## Ba0.5Ca0.5HfO3/La0.5Bi0.5ScO3 heterostructure, coherently strained to (001)-oriented SrZrO3
an ML model of a dielectric-dependent hybrid + SOC results
remark: this method failed a lab check
ΔEv (Ba0.5Ca0.5HfO3 relative to La0.5Bi0.5ScO3): -1.22 eV

## lanthanum gallate/La0.5Y0.5ScO3 heterostructure, coherently strained to (001)-oriented KTa0.75Nb0.25O3
an ML model of a dielectric-dependent hybrid + SOC results
remark: this method failed a lab check
ΔEv (LaGaO3 relative to La0.5Y0.5ScO3): 0.01 eV

## PbTi0.25Ge0.75O3/calcium hafnate heterostructure, coherently strained to (001)-oriented NdScO3
an ML model of a dielectric-dependent hybrid + SOC results
remark: this method failed a lab check
ΔEv (PbTi0.25Ge0.75O3 relative to CaHfO3): 1.21 eV

## β-Al1.5In0.5O3/β-In0.25Ga1.75O3 on β-Al0.25Ga1.75O3(−201)
an ML model of a dielectric-dependent hybrid + SOC results
remark: this method failed a lab check
ΔEv (β-Al1.5In0.5O3 relative to β-In0.25Ga1.75O3): -0.19 eV